# A fitted model's guesses for known or invented materials (not calculations)

tetragonal C₁₂H₃₆Br₂P₄W (#121)
functional: ML-r²SCAN+rVV10
electron effective mass along the c axis: 6 m_e

tetragonal CsLiO (#139)
functional: ML-r²SCAN
electron effective mass along the c axis: 0.5 m_e

monoclinic Cr₂CeBa₃O₉ (#12)
functional: ML-r²SCAN+U
electron effective mass along the c axis: 16 m_e

tetragonal K₂CsBN₂ (#139)
functional: ML-r²SCAN
electron effective mass along the c axis: 0.5 m_e

TlWYO6 (Ima2)
functional: ML-r²SCAN
electron effective mass along the c axis: 0.9 m_e

monoclinic Mn₂K₃Br₂Cl₅ (#11)
functional: ML-r²SCAN+U+rVV10
electron effective mass along the c axis: 2.0 m_e

Na2CrO4 (I-42m)
functional: ML-r²SCAN
electron effective mass along the c axis: 3 m_e

tetragonal ZnSb₂ (#96)
functional: ML-r²SCAN+rVV10
electron effective mass along the c axis: 0.5 m_e

tetragonal VCr₂BO₆ (#119)
functional: ML-r²SCAN
electron effective mass along the c axis: 6 m_e

orthorhombic PdAl₂O₄ (#64)
functional: ML-r²SCAN
electron effective mass along the c axis: 2.3 m_e

BaAl2S4 (Cccm)
functional: ML-r²SCAN
electron effective mass along the c axis: 0.8 m_e

orthorhombic HfMgLi₂F₈ (#63)
functional: ML-r²SCAN
electron effective mass along the c axis: 8 m_e

Ba2Sn3H12C4O9 (P1)
functional: ML-r²SCAN+rVV10
electron effective mass along the c axis: 1.6 m_e

tetragonal Be₂Cu₃O₅ (#115)
functional: ML-r²SCAN+U
electron effective mass along the c axis: 10 m_e

trigonal CsCdZn₂B₂O₆F (#163)
functional: ML-r²SCAN
electron effective mass along the c axis: 0.6 m_e

Cs3In2GeBiSe6 (Pc)
functional: ML-r²SCAN+rVV10
electron effective mass along the c axis: 0.6 m_e

orthorhombic UAuKSe₃ (#63)
functional: ML-r²SCAN+rVV10
electron effective mass along the c axis: 4 m_e

Ag4Ca3F10 (I4/mmm)
functional: ML-r²SCAN
electron effective mass along the c axis: 1.0 m_e

monoclinic RuBa₃O₆ (#14)
functional: ML-r²SCAN
electron effective mass along the c axis: 4 m_e

CdBeTe2 (Pmn21)
functional: ML-r²SCAN+rVV10
electron effective mass along the c axis: 0.5 m_e

hexagonal GaSnK (#186)
functional: ML-r²SCAN+rVV10
electron effective mass along the c axis: 0.5 m_e

K2SrMgGa2Te2O10 (P3)
functional: ML-r²SCAN
electron effective mass along the c axis: 2.3 m_e

orthorhombic TaCuRb₂Se₄ (#70)
functional: ML-r²SCAN+rVV10
electron effective mass along the c axis: 7 m_e

orthorhombic PrK₂Cl₅ (#62)
functional: ML-r²SCAN+rVV10
electron effective mass along the c axis: 6 m_e

tetragonal Co₂Li₆O₅ (#136)
functional: ML-r²SCAN+U
electron effective mass along the c axis: 1.8 m_e

tetragonal Fe₂PdF₆ (#136)
functional: ML-r²SCAN+U
electron effective mass along the c axis: 6 m_e

orthorhombic BiK₂O₃ (#34)
functional: ML-r²SCAN
electron effective mass along the c axis: 1.6 m_e

tetragonal H₁₀O₈S (#114)
functional: ML-r²SCAN+rVV10
electron effective mass along the c axis: 0.6 m_e

rhombohedral Ti₃NaCs₂F₁₂ (#166)
functional: ML-r²SCAN+U
electron effective mass along the c axis: 22 m_e

triclinic GaSm₂Sr₂BS₆ (#2)
functional: ML-r²SCAN
electron effective mass along the c axis: 0.7 m_e

orthorhombic CuAs₄S₃Cl (#64)
functional: ML-r²SCAN+rVV10
electron effective mass along the c axis: 0.9 m_e

rhombohedral TaK₃CsB₂F₁₅ (#166)
functional: ML-r²SCAN
electron effective mass along the c axis: 30 m_e